Estimated by a model fitted to DFT

4H-SiC (P63mc), Mg on Si's site next to interstitial Cr
functional: estimated HSE06
complex binding energy for Fermi energy at mid-gap (positive if bound): 2.27 eV

rutile TiO2 (P42/mnm), K on Ti's site next to Nb on Ti's site
functional: surrogate HSE06
complex binding energy for neutral defects (positive if bound): 2.67 eV

cubic diamond (carbon), complex formed by interstitial sodium and substitutional bismuth
functional: ML-HSE06
complex binding energy for Fermi energy at mid-gap (positive if bound): -0.21 eV

zinc-blende GaAs (F-43m), interstitial Li next to interstitial Li
functional: surrogate HSE06
complex binding energy for neutral defects (positive if bound): -0.12 eV

cubic indium sesquioxide, complex formed by interstitial nitrogen and a germanium atom occupying an indium lattice site
functional: ML-predicted HSE06
complex binding energy for (Ge_In-Nᵢ)[2+] from Ge_In[+] + Nᵢ[+] (positive if bound): 0.16 eV

rutile SnO2 (P42/mnm), Fe on Sn's site next to P on Sn's site
functional: ML-predicted HSE06
complex binding energy for (Fe_Sn-P_Sn)[3+] from Fe_Sn[2+] + P_Sn[+] (positive if bound): -0.12 eV

Cu2O (Pn-3m), S on O's site next to Te on O's site
functional: ML-predicted HSE06
complex binding energy for (S_O-Te_O)[+] from S_O[0] + Te_O[+] (positive if bound): 0.3 eV

alpha-Al2O3 (R-3c), Fe on Al's site next to Hf on Al's site
functional: estimated HSE06
complex binding energy for (Fe_Al-Hf_Al)[+] from Fe_Al[0] + Hf_Al[+] (positive if bound): 0.19 eV

MgO (Fm-3m), Te on O's site next to a vacancy of Mg
functional: ML-predicted HSE06
complex binding energy for Fermi energy at the valence band edge (positive if bound): 5.81 eV

diamond cubic silicon (Fd3̄m, no. 227), complex formed by interstitial chromium and substitutional tellurium
functional: ML-predicted HSE06
complex binding energy for (Te_Si-Crᵢ)[0] from Te_Si[0] + Crᵢ[0] (positive if bound): 0.75 eV

monoclinic hafnium dioxide, complex formed by interstitial nitrogen and a lutetium atom occupying a hafnium lattice site
functional: estimated HSE06
complex binding energy for neutral defects (positive if bound): 2.58 eV

wurtzite beryllia, complex formed by interstitial hydrogen and a niobium atom occupying a beryllium lattice site
functional: estimated HSE06
complex binding energy for (Nb_Be-Hᵢ)[2-] from Nb_Be[-] + Hᵢ[-] (positive if bound): 0.78 eV